ML-r2SCAN+rVV10 and HSE06 predicts that Zn2InPSe2 (Imm2) has a total (electronic + ionic) dielectric constant of 10.1.

ML-r2SCAN and HSE06 predicts that monoclinic Gd<sub>5</sub>O<sub>4</sub>(TeO<sub>3</sub>)<sub>2</sub>Br<sub>3</sub> (C2/m) has a total (electronic + ionic) dielectric constant of 17.9.

ML-r2SCAN+U and HSE06 gives triclinic Mg<sub>2</sub>Ta<sub>3</sub>Ni<sub>6</sub>O<sub>15</sub> (P-1) a total (electronic + ionic) dielectric constant of 13.9.

ML-r2SCANh gives orthorhombic ZnInAl<sub>4</sub>As<sub>5</sub>Te (Pmc2<sub>1</sub>) a total (electronic + ionic) dielectric constant of 10.6.

ML-r2SCAN and r2SCAN+rVV10 predicts that monoclinic Li<sub>4</sub>Y<sub>4</sub>Si<sub>3</sub>GeS<sub>16</sub> (Cc) has a total (electronic + ionic) dielectric constant of 12.2.

ML-r2SCAN gives AgMgScF6 (P42nm) a total (electronic + ionic) dielectric constant of 6.7.

ML-r2SCAN gives orthorhombic ZnBeTe<sub>2</sub> (Pna2<sub>1</sub>) a total (electronic + ionic) dielectric constant of 9.4.

ML-r2SCAN+U and HSE06 gives triclinic Sr<sub>15</sub>Ni<sub>16</sub>TaO<sub>48</sub> (P1) a total (electronic + ionic) dielectric constant of 14.6.

ML-r2SCAN+U and HSE06 gives monoclinic GaTlAlF<sub>6</sub> (C2) a total (electronic + ionic) dielectric constant of 11.7.

ML-r2SCAN and r2SCAN+rVV10 gives trigonal BeAs<sub>2</sub> (P321) a total (electronic + ionic) dielectric constant of 11.7.

ML-r2SCAN predicts that KVN2 (Fd-3m) has a total (electronic + ionic) dielectric constant of 28.5.

ML-r2SCAN and PBEsol+U predicts that tetragonal Sr<sub>2</sub>Ce<sub>4</sub>Mn<sub>2</sub>Se<sub>5</sub>S<sub>5</sub> (I4/mcm) has a total (electronic + ionic) dielectric constant of 23.6.

ML-PBEsol+U gives tetragonal Rb<sub>2</sub>AgF<sub>6</sub> (I4/mmm) a total (electronic + ionic) dielectric constant of 6.37.

ML-r2SCAN predicts that orthorhombic Ca<sub>2</sub>YPN<sub>4</sub> (Pmn2<sub>1</sub>) has a total (electronic + ionic) dielectric constant of 13.2.

ML-r2SCAN gives rhombohedral Zn<sub>3</sub>GaAlS<sub>6</sub> (R3) a total (electronic + ionic) dielectric constant of 8.3.

ML-r2SCAN predicts that Ca4RhNbO8 (C2/c) has a total (electronic + ionic) dielectric constant of 18.6.